Task: estimate the ML model of a learned potential result for SiO₂-TiO₂-Ta₂O₅ glass (23.9 mol% TiO₂ and 8.7 mol% Ta₂O₅, balance SiO₂).
Answer: density 3.23 g/cm3

Task: estimate the ML model of a learned potential result for Ga₂O₃-Al₂O₃ glass (42 mol% Al₂O₃, balance Ga₂O₃).
Answer: density 3.78 g/cm3

Q: What does an ML model of a learned potential give for S₆₇Ga₂₂Si₁₁ glass?
A: The density is 2.48 g/cm3.

Q: What does an ML model of a learned potential give for amorphous Si72Y13Mg12Zr3 oxide?
A: The density is 2.75 g/cm3.

Task: estimate the ML model of a learned potential result for amorphous Si81Ta14Ti5 oxynitride with 22% N.
Answer: density 3.23 g/cm3

Task: estimate the ML model of a learned potential result for As₄₂Ga₄₂Se₁₆ glass.
Answer: density 4.75 g/cm3

Q: What does an ML model of a learned potential give for amorphous As62Cu31Ta7 oxynitride with 24% N?
A: The density is 4.39 g/cm3.

Task: estimate the ML model of a learned potential result for Ta₂O₅-Sc₂O₃-Al₂O₃ glass (40 mol% Sc₂O₃ and 18 mol% Al₂O₃, balance Ta₂O₅).
Answer: density 5.59 g/cm3